Approximate values from a learned model for known or invented materials (not first-principles results)

ML-r²SCAN run on W31Sn (space group #225), (111)-oriented surface finished: work function φ = 4.42 eV
ML-HSE06 with spin–orbit coupling run on In0.1875Ga0.8125N/In0.0625Ga0.9375N on In0.1875Al0.8125N(0001) (remark: this method failed a lab check) finished: conduction band offset (second layer relative to the first layer) = 0.34 eV
ML-r²SCAN+rVV10 run on C7H6MgI2N2 (space group #14) finished: hole effective mass m_h* = 3.09 m_e
ML-HSE06 run on Ca8Mg7AlCd7F47 (space group #163) finished: ion-clamped dielectric constant = 2.13
ML-r²SCAN run on V3Hf on amorphous SiO2 (remark: a learned potential made the glass) finished: W_sep (unrelaxed) = 2.83 J/m2
ML-r²SCAN run on a-Sr19.1Si11.6Y7.1Al3.7O58.5 (remark: a learned potential made the glass) finished: low-frequency dielectric constant = 11.3
ML-r²SCAN run on Lu12Mo4Fe18CoZn (space group #164) finished: bulk modulus K = 107 GPa
ML-r²SCAN+rVV10 with HSE06 band edges run on AlB2-type yttrium disilicide (10-11) contact to boron arsenide (110) (remark: this method failed a lab check) finished: electron barrier height = 1.42 eV
ML-r²SCAN with HSE06 band edges run on HfZrS6 (space group #6), Zr interstitial (remark: further charges may be stable) finished: transition level ε(0/+1) measured from the VBM = 1.71 eV
ML-HSE06 with spin–orbit coupling run on AlAs1−xSbx (x = 0.8125)/MgS1−xSex (x = 0.6875) heterojunction, strained to InP (110) (remark: this method failed a lab check) finished: valence band offset (first layer relative to the second layer) = 2.52 eV
ML-r²SCAN+rVV10 with HSE06 band edges run on AgInSnTe4 (space group #82), In on the Sn site, Δμ at the growth limit of lowest defect ΔH_f (remark: further charges may be stable) finished: formation energy with the Fermi level at midgap = 0.06 eV
ML-r²SCAN run on Fe6Pt16Si7 (space group Fm-3m), (100) surface finished: work function φ = 4.98 eV
ML-r²SCAN run on Sr2LaNbN4 (space group #31), temperature: 300 K finished: phonon thermal conductivity of the isotopically pure crystal = 7.1 W/(m·K)
ML-RPBE run on Nd2Co3Ga (space group #166), (0001)-oriented surface finished: ΔE_O (RPBE) = -1.40 eV
ML-r²SCAN run on Zn2ScTi2NbO10 (space group Pbcm) finished: modulus of elasticity in shear = 60 GPa
ML-r²SCAN run on Y5Co6Ag2Ge2B12 (space group #87) finished: plasma frequency = 1.86 eV